At the ML-r²SCAN+U level, Sr3Y2Sb2O9 [P-6] (remark: without LO-TO splitting) shows a highest zone-center phonon of 748 cm⁻¹.
According to ML-r²SCAN, BaO8SnV2 [C2/m] (remark: without LO-TO splitting) has a highest zone-center phonon of 969 cm⁻¹.
At the ML-r²SCAN+U level, B4CoO8Pt [P42/m] (remark: without LO-TO splitting) shows a highest zone-center phonon of 1283 cm⁻¹.
At the ML-r²SCAN+rVV10 level, Be3PtTe4 [P42/mmc] (remark: without LO-TO splitting) shows a highest zone-center phonon of 557 cm⁻¹.
At the ML-r²SCAN level, AlGe2LaO18Sr5Zr3 [C2] (remark: without LO-TO splitting) shows a highest zone-center phonon of 835 cm⁻¹.
According to ML-r²SCAN+U, FrRbCoCu3F12 [C2/m] (remark: without LO-TO splitting) has a highest zone-center phonon of 567 cm⁻¹.
According to ML-r²SCAN, TmBr2 [Fm-3m] (remark: without LO-TO splitting) has a highest zone-center phonon of 160 cm⁻¹.
According to ML-r²SCAN, BBeInS4 [I-4] (remark: without LO-TO splitting) has a highest zone-center phonon of 684 cm⁻¹.
At the ML-r²SCAN+U level, CrCuO4Pt [P4122] (remark: without LO-TO splitting) shows a highest zone-center phonon of 656 cm⁻¹.
At the ML-r²SCAN+rVV10 level, Ba4S10Ti3 [I4/mmm] (remark: without LO-TO splitting) shows a highest zone-center phonon of 384 cm⁻¹.
According to ML-r²SCAN, ordered Ba2Hf0.5Ti0.5Se2S2 [Cmmm] (remark: without LO-TO splitting) has a highest zone-center phonon of 387 cm⁻¹.
At the ML-r²SCAN+U level, Na3CrF6 [R-3c] (remark: without LO-TO splitting) shows a highest zone-center phonon of 571 cm⁻¹.